Surrogate-model predictions

We ran estimated HSE06 on Ni at an interstitial site and interstitial Be side by side in wurtzite GaN (space group P63mc) and found that its pair binding energy for a Fermi level at mid-gap is 0 eV. When a single Cu interstitial and a single Ca atom replacing Zn on neighbouring sites in wurtzite ZnO is calculated with surrogate HSE06, the complex binding energy, Ca_Zn(0) + Cu_i(+1) → Ca_Zn–Cu_i(+1) is 0.17 eV. We ran estimated HSE06 on Si on In's site next to interstitial Fe in bixbyite In2O3 (space group Ia-3) (remark: shallow levels aren't counted) and found that its transition level above valence band (+3/+2) is 1.77 eV. We ran surrogate HSE06 on the Y_Ga-Zn_Ga pair in crystalline InGaZnO4, with Ga and Zn ordered in rows (remark: shallow levels aren't counted) and found that its energy of the +1/0 transition above the valence band top is 0.19 eV. When the nearest-neighbour configuration of the C vacancy and In at a site normally held by C in 4H-SiC is calculated with ML-estimated HSE06 (remark: shallow levels aren't counted), the transition level above valence band (+2/+1) is 0.82 eV. When Fe on Hf's site next to Y on Hf's site in ferroelectric orthorhombic HfO2 is calculated with surrogate HSE06 (remark: shallow levels aren't counted), the position of the -1/-2 level above the VBM is 1.57 eV. When one Sc atom in place of a host Al atom and Li occupying one Al site side by side in theta-Al2O3 (space group C2/m) is calculated with estimated HSE06 (remark: shallow levels aren't counted), the transition level above valence band (0/-1) is 1.16 eV. We ran estimated HSE06 on the Zr_La-H_i complex in hexagonal La2O3 (space group P-3m1) and found that its equilibrium binding energy at mid-gap is 0.4 eV. When the C interstitial adjacent to a single N atom replacing Ge in germanium is calculated with ML-predicted HSE06 (remark: shallow levels aren't counted), the transition level above valence band (+1/0) is 0.13 eV. We ran estimated HSE06 on an extra H atom between lattice sites with the S_O substitutional defect as its nearest neighbour in MgO (space group Fm-3m) and found that its binding energy evaluated at the conduction band's bottom is 0.26 eV. We ran estimated HSE06 on the Y_Si-C_i pair in α-quartz SiO2 (space group P3221) and found that its binding energy (attraction positive) for Y_Si(-1) + C_i(-2) → Y_Si–C_i(-3) is -0.53 eV. We ran estimated HSE06 on a nearest-neighbor pair of interstitial fluorine and zirconium at a silicon site in zinc-blende SiGe (space group F-43m) (an ordered alloy) and found that its charge-conserving binding energy for Zr_Si(0) + F_i(+1) → Zr_Si–F_i(+1) is 0.48 eV. We ran ML-predicted HSE06 on S on the O site next to a H atom at an interstitial site in monoclinic ZrO2 and found that its complex binding energy with E_F at mid-gap is 0.31 eV. When a Ga_O substitution next to a Be_i interstitial in anatase TiO2 (space group I41/amd) is calculated with surrogate HSE06, the binding energy of the complex formed via Ga_O(0) + Be_i(+2) → Ga_O–Be_i(+2) is 0.21 eV. We ran surrogate HSE06 on the Ga_Ca-Co_i pair in CaF2 (space group Fm-3m) and found that its binding energy (positive if they attract) (Ga_Ca(-1) + Co_i(-1) → Ga_Ca–Co_i(-2)) is 0.99 eV. When Zr at a site normally held by Be in the first coordination shell of C at a site normally held by Be in wurtzite BeO (space group P63mc) is calculated with estimated HSE06, the binding energy for C_Be(-2) + Zr_Be(0) → C_Be–Zr_Be(-2) is 3.62 eV.